# Properties predicted by machine learning for possibly hypothetical materials (not calculations)

| Crystal | Theory | Remark | Ideal work of separation [J/m²] |
|---|---|---|---|
| Sb (0001)/CuAl2-type Ta2Si (112) stack | ML-r²SCAN+rVV10 | this method failed a lab check | 1.77 |
| Rh (111)/anti-CdI2-type Nb2C (01−11) stack | ML-r²SCAN+rVV10 | this method failed a lab check | 4.76 |
| Rh (001)/X2 oxyorthosilicate-type Y2SiO5 (001) stack | ML-r²SCAN+rVV10 | this method failed a lab check | 1.34 |
| Rh (111)/monazite-type LaPO4 (010) stack | ML-r²SCAN+rVV10 | this method failed a lab check | 0.77 |
| Sb (0001)/ZrO2 (−111) (baddeleyite type) stack | ML-r²SCAN+rVV10 | this method failed a lab check | 0.38 |
| Bi(0001) on MoSi-ended Mo3Si(001) (A15 structure) | ML-r²SCAN+rVV10 | this method failed a lab check | 1.58 |
| Pt (111)/N-ended TaN (11−21) (ε-TaN type) stack | ML-r²SCAN+rVV10 | this method failed a lab check | 3.32 |
| Rh (001)/FeB-type TiSi (210) stack | ML-r²SCAN+rVV10 | this method failed a lab check | 5.07 |
| Sb(0001) on Zr-ended CaZrO3(010) (orthorhombic perovskite structure) | ML-r²SCAN+rVV10 | this method failed a lab check | 0.43 |
| Al(001) on SiO2(001) (α-cristobalite structure) | ML-r²SCAN+rVV10 | this method failed a lab check | 1.55 |
| Al3Sc (111)/scheelite-type CaWO4 (112) stack | ML-r²SCAN+rVV10 | this method failed a lab check | 0.80 |
| Ir (111)/Si-ended FeSi-type CoSi (111) stack | ML-r²SCAN+rVV10 | this method failed a lab check | 4.12 |